formula & method & remark & result \\
\hline
a-SiLaO$_{x}$N$_{y}$ (Si:La = 90:10, O:N = 81:19) & ML-DFT-HSE06 & a learned potential made the glass & estimated bandgap with tail states 4.7 eV \\
a-Ga$_{0.27}$Ge$_{0.09}$As$_{0.21}$Se$_{0.18}$S$_{0.25}$ & ML-r²SCAN+D3 & a learned potential made the glass & estimated band gap E$_{g}$ excluding band-tail states 1.8 eV \\
amorphous Ga88Ta12 oxynitride with 11% N & ML-DFT-HSE06 & a learned potential made the glass & estimated bandgap with tail states 3.8 eV \\
a-Ge$_{0.1}$As$_{0.33}$Sb$_{0.05}$Se$_{0.52}$ & ML-r²SCAN+D3 & a learned potential made the glass & estimated band gap E$_{g}$ excluding band-tail states 1.7 eV \\
amorphous Si-Y-La-O-N (cation ratio Si:Y:La = 61:36:3, N/(N+O) = 0.36) & ML-DFT-r2SCAN & a learned potential made the glass & estimated bandgap with tail states 3.5 eV \\
a-Al$_{0.75}$Ta$_{0.2}$Si$_{0.05}$O$_{1.725}$ & ML-DFT-HSE06 & a learned potential made the glass & estimated bandgap with tail states 5.1 eV \\
a-Ge$_{0.61}$As$_{0.29}$Se$_{0.1}$ & ML-r²SCAN+D3 & a learned potential made the glass & estimated band gap E$_{g}$ excluding band-tail states 1.3 eV \\
a-Ge$_{0.2}$Si$_{0.19}$As$_{0.04}$Te$_{0.26}$S$_{0.31}$ & ML-r²SCAN+D3 & a learned potential made the glass & estimated band gap E$_{g}$ excluding band-tail states 1.6 eV \\
amorphous Si34Mg26La23Ti17 oxide & ML-DFT-r2SCAN & a learned potential made the glass & estimated bandgap with tail states 3.5 eV \\
a-Ge$_{0.38}$As$_{0.28}$Te$_{0.24}$Se$_{0.1}$ & ML-r²SCAN+D3 & a learned potential made the glass & estimated band gap E$_{g}$ excluding band-tail states 1.1 eV \\
a-As$_{0.09}$Sb$_{0.19}$Se$_{0.51}$S$_{0.21}$ & ML-r²SCAN+D3 & a learned potential made the glass & estimated band gap E$_{g}$ excluding band-tail states 1.3 eV \\
amorphous Ga17Se74S9 & ML-r²SCAN+D3 & a learned potential made the glass & estimated band gap E$_{g}$ excluding band-tail states 1.3 eV \\